Surrogate-model predictions

ML-r2SCAN+rVV10 predicts that cubic TbZn(110) on cubic ZrRu(100) has a work of separation of 3.74 J/m².

ML-r2SCAN+rVV10 gives orthorhombic Pd<sub>3</sub>S(110) on tetragonal MnIr(110) a work of separation of 3.33 J/m².

ML-r2SCAN+rVV10 predicts that cubic ZnTe(110) on cubic FeSi(110) has a work of separation of 1.64 J/m².

ML-r2SCAN+rVV10 gives Pnma Sr2Sn(001) on I-42m Cu2CdSnS4(001) a work of separation of 1.32 J/m².

ML-r2SCAN+rVV10 gives the interface between Tl(0001) and rhombohedral perovskite-structured LaAlO<sub>3</sub>(11−20) (remark: this method failed a lab check: a work of adhesion's change between two substrates) a work of separation of 0.5 J/m².

ML-r2SCAN+rVV10 gives the interface between Fe(110) and bismite-structured Bi<sub>2</sub>O<sub>3</sub>(010) (remark: this method failed a lab check: a work of adhesion's change between two substrates) a work of separation of 1.35 J/m².

ML-r2SCAN+rVV10 predicts that the interface between Os(0001) and CrB-structured YSi(010) (remark: this method has passed no lab check, and failed one on pairs that react) has a work of separation of 3 J/m².

ML-r2SCAN+rVV10 gives the interface between Ir(001) and aluminium diboride-structured ScB<sub>2</sub>(10−11) (remark: this method has passed no lab check, and failed one on pairs that react) a work of separation of 4.74 J/m².

ML-r2SCAN+rVV10 gives tetragonal MnPt(001) on cubic Cu<sub>3</sub>Au(100) a work of separation of 3.12 J/m².

ML-r2SCAN+rVV10 predicts that orthorhombic HfSi(110) on cubic NiSi<sub>2</sub>(110) has a work of separation of 2.55 J/m².

ML-r2SCAN+rVV10 gives I4/mcm Ta2Ni(110) on R3m NiS(10-11) a work of separation of 3.93 J/m².

ML-r2SCAN+rVV10 gives the interface between AgMg(110) and sinoite-structured Si<sub>2</sub>N<sub>2</sub>O(010) (remark: this method failed its lab check) a work of separation of 1.65 J/m².

ML-r2SCAN+rVV10 predicts that P63/mmc Mg(10-11) on Pbcn Mo2C(101) has a work of separation of 2.86 J/m².

ML-r2SCAN+rVV10 gives rhombohedral Ca<sub>2</sub>Pt<sub>3</sub>O<sub>8</sub>(0001) on cubic Li<sub>2</sub>O(111) a work of separation of 1.21 J/m².

ML-r2SCAN+rVV10 gives cubic TiC(100) on hexagonal Ti<sub>3</sub>SiC<sub>2</sub>(10-12) a work of separation of 3.29 J/m².

ML-r2SCAN+rVV10 gives cubic Sc<sub>4</sub>C<sub>3</sub>(110) on orthorhombic Gd<sub>3</sub>NbO<sub>7</sub>(100) a work of separation of 3.28 J/m².